These notes report only estimates from a machine-learned model of what the named methods would give, not calculations or measurements. Some random noise has been added.

Using surrogate r2SCAN, we find that the work of separation for rhombohedral MoB2-type MoB2(10-14) covered first with O impurities at 5.7e14 cm⁻² and then with Au(001) (remark: not checked against measurements) is 0.72 J/m2.
The surrogate r2SCAN value of the dopant segregation energy (best interface site relative to the semiconductor interior, negative if the interface is preferred) for the O_i defect at the boundary between Si(001) and a film of ScRh3 (relaxed from COD 2310176) (remark: an idealized interface) is -1.00 eV.
The surrogate r2SCAN prediction for the work of adhesion (energy per area to part the interface into relaxed surfaces, leaving the impurity where the energy is lower) of the Au(111)-on-rock salt-type KCl(001) interface carrying an amount of B equivalent to 0.88 ML (remark: not checked against measurements) is about 0.1 J/m².
Turning to the Cd/Si(001) interface with one Au atom in an interstitial position (remark: an idealized interface), the surrogate r2SCAN interface segregation energy (referenced to the dopant inside the semiconductor, negative if the best interface site attracts it) amounts to -2.7 eV.
For a single Sc interstitial in the first coordination shell of a single Ba atom replacing Ge in SiGe (F-43m), we find the surrogate HSE06 defect binding energy (pair and separate parts all uncharged, positive means bound) to be about 3.0 eV.
Turning to a complex of a substitutional Re atom and an extra Cu atom between lattice sites at nearest-neighbour separation in Ge (Fd-3m), the surrogate HSE06 pair stabilization energy (energy saved by combining two neutral defects into a neutral complex) amounts to about 1.6 eV.
In the surrogate r2SCAN description of the amorphous Al0.6Hf0.4O1.7/SiGe(001) heterointerface hosting the Nb_i defect (remark: an idealized interface; a learned potential made the glass), the interface segregation energy is -0.4 eV.
Q: What is the surrogate r2SCAN+rVV10 interfacial work of separation for an interface holding Si at an areal density of 10.0 nm^-2 between Ag(111) and IrO2(110) (rutile structure) (remark: this method has passed no lab check, and failed one on pairs that react)? A: about 1.67 J/m².
The surrogate r2SCAN data give the interfacial work of separation for the Ba(110)/rock salt-type TiN(110) stack with an amount of C equivalent to 1.83 ML between the layers (remark: not checked against measurements) as 1.57 J/m2.
For the solute segregation energy (energy with the dopant at its preferred interface site less that with it in the semiconductor) for the YSi/Ge(001) heterointerface hosting an interstitial Co atom (remark: an idealized interface), the surrogate r2SCAN value is -1.86 eV.
As for an overlayer of Pd(001) on VB(101) (CrB structure) with Ti at a dose of 7.4e14 cm^-2 at the buried interface (remark: this method has passed no lab check, and failed one on pairs that react), the interfacial work of separation (both surfaces relaxed, impurity retained by the one that binds it more strongly) with surrogate r2SCAN+rVV10 comes out at about 3.7 J/m².
What does surrogate r2SCAN give for the work of separation after relaxation of Os(0001) on C54-type TiSi2(010) with 13.5 atoms/nm² of B trapped beneath the film (remark: not checked against measurements)? about 3.4 J/m².
System: a layer of Ir(111) on a substrate of Na2O(111) (antifluorite structure) with 7.7 atoms of F per square nanometre sandwiched between them (remark: this method failed a lab check: a work of adhesion's change between two substrates); functional: surrogate r2SCAN+rVV10; relaxed work of adhesion: 0.9 J/m2.
Result for a defect pair in monolayer MoTe2 with an empty Te lattice site next to a single Cr adatom (remark: all defects neutral), surrogate HSE06 level, binding energy: 1.1 eV.
Evaluating the interfacial work of separation (both surfaces relaxed, impurity retained by the one that binds it more strongly) for a layer of Cu(111) on a substrate of fluorite-type SrF2(110) with a sheet density of 1.1e15 C atoms per cm² sandwiched between them (remark: not checked against measurements) with surrogate r2SCAN gives 0.01 J/m².
Result for Au(001) on CuAl2-type W2B(101) with 2.5 atoms/nm² of F where the two meet (remark: this method has passed no lab check, and failed one on pairs that react), surrogate r2SCAN+rVV10 level, relaxed separation energy per unit area: 2.5 J/m2.
